ML-r2SCAN+rVV10 with HSE06 band edges predicts that Bi at the Te position in AlCdSbTe in R3m, no. 160 (at the chemical potential limit most favorable to the defect) (remark: further charges may be stable) has a formation energy with Fermi level in mid gap of 0.56 eV.